Estimates for ideal, clean interfaces

Within ML-predicted r2SCAN+rVV10, tetragonal Ni2B (110) on monoclinic Nb6C5 (110) is found to have a work of separation of 4.13 J m-2.
hexagonal Zr (0001) on stannite Ag2ZnSnS4 (001) was studied in ML-predicted r2SCAN+rVV10 (remark: this method failed a lab check: work of separation), where its work of separation equals 3.18 J m-2.
cubic GeTe (110) on α-Ge3N4 (10-10) was studied in ML-predicted r2SCAN+rVV10, where its work of separation equals 1.8 J m-2.
Within ML-predicted r2SCAN+rVV10, Fm-3m Co(100) on C2/c BiVO4(010) (remark: this method failed a lab check: work of separation) is found to have a work of separation of 1.65 J m-2.
Within ML-predicted r2SCAN+rVV10, B20 PdGa (110) on Ruddlesden-Popper Ba2ZrS4 (001) (remark: this method failed a lab check: work of separation) is found to have a work of separation of 0.99 J m-2.
Within ML-predicted r2SCAN+rVV10, δ-Ni2Si (100) on cubic RbCl (100) (remark: this method failed a lab check: work of separation) is found to have a work of separation of 0.59 J m-2.
rutile IrO2 (100) on bcc Cs (110) was studied in ML-predicted r2SCAN+rVV10, where its work of separation equals 1.98 J m-2.
Within ML-predicted r2SCAN+rVV10, P21/c MoO2(100) on P63/mmc K3P(10-10) (remark: this method failed a lab check: work of separation) is found to have a work of separation of 0.76 J m-2.
Within ML-predicted r2SCAN+rVV10, cubic LuRh2 (100) on cubic ZnS (110) (remark: this method failed a lab check: work of separation) is found to have a work of separation of 1.92 J m-2.
Within ML-predicted r2SCAN+rVV10, hexagonal LaGa2 (10-12) on cubic LaMg2 (110) is found to have a work of separation of 2.17 J m-2.
β′-TaRu (110) on cubic TaIr3 (111) was studied in ML-predicted r2SCAN+rVV10, where its work of separation equals 5.56 J m-2.
Within ML-predicted r2SCAN+rVV10, cubic PdCu3 (110) on cubic LaAlO3 (110) (remark: this method failed a lab check: work of separation) is found to have a work of separation of 1.59 J m-2.
Within ML-predicted r2SCAN+rVV10, tetragonal FePt (001) on tetragonal AgIn5Se8 (001) (remark: this method failed a lab check: work of separation) is found to have a work of separation of 2.15 J m-2.
monoclinic Ni3Sn4 (001) on cubic FeRh (110) was studied in ML-predicted r2SCAN+rVV10, where its work of separation equals 3.02 J m-2.
cubic SrPd2 (111) on fcc Pb (111) was studied in ML-predicted r2SCAN+rVV10, where its work of separation equals 1.69 J m-2.
hcp Er (10-11) on delafossite PtCoO2 (11-20) was studied in ML-predicted r2SCAN+rVV10, where its work of separation equals 4.73 J m-2.
Within ML-predicted r2SCAN+rVV10, tetragonal TeO2 (101) on tetragonal NiF2 (100) is found to have a work of separation of 0.55 J m-2.
a Be (0001)/Y2O3 (110) stack was studied in ML-predicted r2SCAN+rVV10 (remark: this method failed a lab check: a work of adhesion's change between two substrates), where its work of separation equals 1.52 J m-2.
P63/mmc Hf(10-10) on Fm-3m CoSi2(111) was studied in ML-predicted r2SCAN+rVV10, where its work of separation equals 4 J m-2.
cubic Ni3Ge (100) on pyrochlore Bi2Ru2O7 (100) was studied in ML-predicted r2SCAN+rVV10, where its work of separation equals 2.45 J m-2.
hexagonal Zr (0001) on orthorhombic PtGe (001) was studied in ML-predicted r2SCAN+rVV10, where its work of separation equals 3.73 J m-2.
Within ML-predicted r2SCAN+rVV10, a Pd (111)/BiOCl (001) stack (remark: this method failed a lab check: a work of adhesion's change between two substrates) is found to have a work of separation of 0.6 J m-2.
cubic ThN (100) on cubic AlAs (110) was studied in ML-predicted r2SCAN+rVV10 (remark: this method failed a lab check: work of separation), where its work of separation equals 1.31 J m-2.
tetragonal TiAl3 (101) on orthorhombic YGe3 (010) was studied in ML-predicted r2SCAN+rVV10, where its work of separation equals 2.98 J m-2.
orthorhombic NiSi (001) on rhombohedral RbPrSe2 (10-11) was studied in ML-predicted r2SCAN+rVV10 (remark: this method failed a lab check: work of separation), where its work of separation equals 0.76 J m-2.
monoclinic TiS3 (10-1) on cubic BAs (110) was studied in ML-predicted r2SCAN+rVV10, where its work of separation equals 0.9 J m-2.
hexagonal AlB2 (0001) on tetragonal CuInSe2 (103) was studied in ML-predicted r2SCAN+rVV10 (remark: this method failed a lab check: work of separation), where its work of separation equals 1.25 J m-2.
C15 NdMg2 (110) on cubic Ag3PO4 (110) was studied in ML-predicted r2SCAN+rVV10 (remark: this method failed a lab check: work of separation), where its work of separation equals 3.34 J m-2.
P42/mnm RuO2(100) on C2/m Zn2V2O7(111) was studied in ML-predicted r2SCAN+rVV10 (remark: this method failed a lab check: work of separation), where its work of separation equals 1.53 J m-2.
cubic NiAl (110) on tetragonal Mo3B2 (100) was studied in ML-predicted r2SCAN+rVV10, where its work of separation equals 3.73 J m-2.
Within ML-predicted r2SCAN+rVV10, hexagonal GaS (0001) on rhombohedral Sb2Te3 (0001) is found to have a work of separation of 0.21 J m-2.
Within ML-predicted r2SCAN+rVV10, hexagonal TiSe (10-10) on tetragonal Hf5Te4 (110) is found to have a work of separation of 0.63 J m-2.